Machine-learning estimates, not calculations

1. monoclinic HfO2, C interstitial paired with the Mn interstitial at nearest-neighbour distance: ML-estimated HSE06 energy released by the reaction C_i(-3) + Mn_i(-1) → C_i–Mn_i(-4) 0.22 eV